Predictions of a model fitted to DFT for possibly hypothetical materials:

We ran ML-DFT (r2SCAN) on ScRh (space group Pm-3m, #221) and found that its ratio of bulk to shear moduli (K/G) is 2.31.
When ordered Sr0.25Ca0.75Se (space group P2_1, #4) is calculated with ML-r²SCAN+rVV10, the ratio of bulk to shear moduli (K/G) is 1.50.
When Zr6RuMo (space group I4/mmm, #139) is calculated with ML-DFT (r2SCAN), the ratio of bulk to shear moduli (K/G) is 2.45.
We ran ML-DFT (r2SCAN) on Na3Sr2SbO6 (space group P1) and found that its ratio of bulk to shear moduli (K/G) is 1.79.
We ran ML-DFT (r2SCAN) on AgTaTeO6 (space group P-31c) and found that its ratio of bulk to shear moduli (K/G) is 3.26.
When CaRuZnSi2 (space group I-4m2, #119) is calculated with ML-DFT (r2SCAN), the ratio of bulk to shear moduli (K/G) is 1.92.
We ran ML-r²SCAN+rVV10 on SrTaP (space group P4/nmm, #129) and found that its ratio of bulk to shear moduli (K/G) is 1.84.
We ran ML-DFT (r2SCAN) on Zr2RhNi (space group P2_1/m, #11) and found that its ratio of bulk to shear moduli (K/G) is 4.32.
We ran ML-DFT (r2SCAN) on ZrCoSi2Ir3Pt2 (space group P312, #149) and found that its ratio of bulk to shear moduli (K/G) is 2.55.
When ZnIn14Sn (space group P4/mmm, #123) is calculated with ML-DFT (r2SCAN), the ratio of bulk to shear moduli (K/G) is 7.39.
When CaZrNbIr3 (space group P-3m1, #164) is calculated with ML-DFT (r2SCAN), the ratio of bulk to shear moduli (K/G) is 2.56.
We ran ML-DFT (r2SCAN) on WNi3 (space group Cm, #8) and found that its ratio of bulk to shear moduli (K/G) is 2.54.
When Ca4AlAg (space group C2/c, #15) is calculated with ML-DFT (r2SCAN), the ratio of bulk to shear moduli (K/G) is 2.42.
We ran ML-DFT (r2SCAN) on Gd7YCu11Si3Ir7 (space group I4) and found that its ratio of bulk to shear moduli (K/G) is 2.74.
We ran ML-r²SCAN+U on Mg2(AsO4)(OH) (space group Pnnm) and found that its ratio of bulk to shear moduli (K/G) is 1.69.
We ran ML-r²SCAN+U on CaBi3Fe3ZrO12 (space group R3) and found that its ratio of bulk to shear moduli (K/G) is 2.40.
We ran ML-DFT (r2SCAN) on AgW2O5(AsO4) (space group Pmmn, #59) and found that its ratio of bulk to shear moduli (K/G) is 2.29.
We ran ML-DFT (r2SCAN) on Hf2TlN (space group P6_3/mmc, #194) and found that its ratio of bulk to shear moduli (K/G) is 1.72.
We ran ML-DFT (r2SCAN) on YAgGe (space group Imm2, #44) and found that its ratio of bulk to shear moduli (K/G) is 1.78.
When La6Sn2PS3 (space group C2/m) is calculated with ML-DFT (r2SCAN), the ratio of bulk to shear moduli (K/G) is 1.78.
We ran ML-DFT (r2SCAN) on RbNaPbO3 (space group C2/c, #15) and found that its ratio of bulk to shear moduli (K/G) is 2.35.
We ran ML-DFT (r2SCAN) on YGa2Ni3 (space group R-3m, #166) and found that its ratio of bulk to shear moduli (K/G) is 2.23.
We ran ML-DFT (r2SCAN) on SrLa2IrO6 (space group P2_1/c, #14) and found that its ratio of bulk to shear moduli (K/G) is 3.06.
We ran ML-DFT (r2SCAN) on Pd3Si2 (space group Cmcm) and found that its ratio of bulk to shear moduli (K/G) is 3.40.
We ran ML-DFT (r2SCAN) on Hf4Co2AsP (space group Pm) and found that its ratio of bulk to shear moduli (K/G) is 1.72.
We ran ML-DFT (r2SCAN) on Sr8PtAl2 (space group C2/m, #12) and found that its ratio of bulk to shear moduli (K/G) is 1.93.
When CdAu2GeS4 (space group Pna2_1, #33) is calculated with ML-DFT (r2SCAN), the ratio of bulk to shear moduli (K/G) is 2.56.
When La2Fe3Al5 (space group Ibam, #72) is calculated with ML-DFT (r2SCAN), the ratio of bulk to shear moduli (K/G) is 1.73.
We ran ML-DFT (r2SCAN) on LaYZnAl (space group Cmc2_1, #36) and found that its ratio of bulk to shear moduli (K/G) is 1.74.
We ran ML-DFT (r2SCAN) on NiTeO4 (space group P2/m, #10) and found that its ratio of bulk to shear moduli (K/G) is 1.64.
When Ca2ZnSn7Ge4 (space group P2_1/m, #11) is calculated with ML-DFT (r2SCAN), the ratio of bulk to shear moduli (K/G) is 1.72.
We ran ML-DFT (r2SCAN) on Sr2YAsO6 (space group Fm-3m, #225) and found that its ratio of bulk to shear moduli (K/G) is 1.78.